formula; symmetry; case; theory; remark; result
InP₁₋ₓSbₓ (x = 0.1875)/Al₀.₇₅Ga₀.₂₅As₀.₆₂₅Sb₀.₃₇₅ heterojunction on a (110) GaSb substrate; -; -; ML-HSE06 + spin-orbit coupling; this method failed a lab check; conduction-band edge of the second layer above that of the first layer 0.67 eV
crystalline Nb₃YN₄ on an Al₂O₃ substrate; -; -; ML-DFT (r2SCAN); a learned potential made the glass; W_sep (unrelaxed) 1.56 J m-2
glassy Al-Si-La-O-N (cation ratio Al:Si:La = 49:34:17, N/(N+O) = 0.4); -; -; ML-DFT (r2SCAN); a learned potential made the glass; formation energy per atom -2.38 eV per atom
a-Co–Hf–Sc–B (50 at.% Co, 21 at.% Hf, 2 at.% Sc and 27 at.% B); -; -; ML-DFT (r2SCAN); a learned potential made the glass; density 10.21 g cm⁻³
largely disordered PbPd on a HfO₂ substrate; -; -; ML-DFT (r2SCAN); "a learned potential made the glass; this method failed a lab check"; effective work function (EWF) 4.31 eV
ordered Hf₀.₅Ti₀.₅O₂; No. 13; -; ML-HSEsol; -; estimated bandgap energy 4.82 eV
P-3m1 SnS2(0001) on Cmcm SnSe(010); -; -; ML-r²SCAN+rVV10; this method failed a lab check; interface separation energy 0.31 J m-2
Co₄Ni₃S; No. 6; -; ML-r²SCAN+rVV10; -; bulk elastic modulus 188 GPa
YZn₂Al₂; No. 139; (213) face; ML-DFT (PBEsol); -; work function φ 4.01 eV
glassy Si-Mg-O-N (cation ratio Si:Mg = 66:34, N/(N+O) = 0.11); -; -; ML-r²SCAN+rVV10; a learned potential made the glass; formation energy per atom -2.74 eV per atom
In₂₄GaAl₇N₃₂; No. 1; substitutional Sn on the In site; ML-hybrid DFT (HSE06); further charges may be stable; ε(+1/0) − Ev 1.54 eV
KTaₓSb₁₋ₓO₃ (x = 0.25)/PbSnₓTi₁₋ₓO₃ (x = 0.75) heterojunction on a (001) LaScO₃ substrate; -; -; an ML model of a dielectric-dependent hybrid + spin-orbit coupling; this method failed a lab check; conduction-band edge of the second layer above that of the first layer 1.73 eV
chalcopyrite CaGeN₂(001) with a monoclinic HfO₂(111) overlayer; -; -; ML-r²SCAN+rVV10 with HSE06 band edges; -; valence-band edge of the film above that of the substrate -1.79 eV
AcTmO3; P21/m; -; ML-DFT (r2SCAN); -; ΔEf -3.72 eV per atom
Li₄BeO₃; No. 9; -; ML-DFT (r2SCAN); -; ε(0) 7.8
Li₂AuAl; No. 164; neutral Li monovacancy, Li-rich; ML-DFT (r2SCAN); -; defect formation energy 0.90 eV
Er₅Si₃ deposited on Si(111), with segregated W; -; -; ML-DFT (r2SCAN); -; interfacial energy γ 0.64 J m-2
glassy aluminum lanthanum oxide (Al₀.₉₂La₀.₀₈O₁.₅); -; -; ML-r²SCAN with HSE06's shift; "a learned potential made the glass; this method failed a lab check"; estimated Tauc gap 6.27 eV
LuBe on an Al₂O₃ substrate, interfacial oxygen 2 nm⁻²; -; -; ML-DFT (r2SCAN); "a learned potential made the glass; this method failed a lab check"; effective work function (EWF) 3.35 eV
GaAs0.75Sb0.25/GaN on GaAs(001); -; -; ML-HSE06 + spin-orbit coupling; this method failed a lab check; conduction-band edge of the second layer above that of the first layer 0.06 eV
hexagonal Co(10-10) on top of tetragonal BaCu₂O₂(100); -; -; ML-r²SCAN+rVV10; this method failed a lab check; interface separation energy 1.77 J m-2
C₁₄H₁₃NO₆Ba; No. 2; -; ML-r²SCAN+rVV10; -; ΔEf -0.54 eV per atom
face-centered cubic Pt(111) deposited on tetragonal InGaP₂(112) [zincblende (110)]; -; -; ML-r²SCAN+rVV10 with HSE06 band edges; this method failed a lab check; ΦBn 0.76 eV
SrAgScSe₃; No. 11; -; ML-DFT (r2SCAN); -; ε(0) 17.4